These calculated values have been blurred a little, so none is exact

1. monoclinic HfO2, V_O–V_Hf pair: approximate HSE06 (remark: v_Hf–v_O(-4) may not be converged) transition level (3-/4-) above Ev 6.27 eV
2. InGaZnO4 (P2/m), O_i–O_i pair, modeled as an ordered alloy: approximate HSE06 transition level (0/2-) above Ev 2.65 eV
3. baddeleyite (ZrO2), Nb_Zr–N_O pair: approximate HSE06 transition level (3+/0) above Ev 2.11 eV
4. anatase TiO2 (I4_1/amd), H_i–N_O pair: approximate HSE06 (remark: the host may rearrange around N_O–H_i(+8); N_O–H_i(+8) may not be converged; N_O–H_i(+6) may not be converged) transition level (8+/6+) above Ev 1.17 eV
5. hexagonal La2O3 (P-3m1), Si on La's site next to a vacancy of O: approximate HSE06 transition level (+/-) above Ev 4.53 eV
6. 4H-SiC, P_C–Cl_C pair: approximate HSE06 donor level (+/0) above Ev 2.68 eV
7. alpha-Al2O3, V_Al–C_Al pair: approximate HSE06 double acceptor level (-/2-) above Ev 1.62 eV
8. Si, C_Si–Au_Si pair: approximate HSE06 (remark: at or just beyond a band edge in HSE06) double acceptor level (-/2-) above Ev 1.37 eV
9. HfZrO4 (Pc), V_O–La_Zr pair, modeled as an ordered alloy: approximate HSE06 acceptor level (0/-) above Ev 4.75 eV
10. alpha-quartz SiO2 (P3_221), Cu_i–Ge_Si pair: approximate HSE06 double donor level (2+/+) above Ev 1 eV
11. wurtzite GaN (P63mc), C on Ga's site next to Li on Ga's site: approximate HSE06 (remark: the host may rearrange around C_Ga–Li_Ga(+2)) double donor level (2+/+) above Ev 0.25 eV
12. HfSiO4 (I4_1/amd), Ti_Hf–N_O pair: approximate HSE06 (remark: N_O–Ti_Hf(+4) may not be converged; the host may rearrange around N_O–Ti_Hf(+4)) transition level (4+/3+) above Ev 0.56 eV
13. β-Ga2O3 (C2/m), C on O's site next to interstitial Ga: approximate HSE06 transition level (3+/+) above Ev 2.13 eV
14. hexagonal BN, N_B–Be_B pair: approximate HSE06 acceptor level (0/-) above Ev 2.93 eV
15. 2H-WS2, N_S–C_S pair: approximate HSE06 (remark: C_S–N_S(-2) has its parts in two layers) double acceptor level (-/2-) above Ev 1.25 eV
16. wurtzite AlN (P63mc), interstitial N next to interstitial N: approximate HSE06 acceptor level (0/-) above Ev 3.43 eV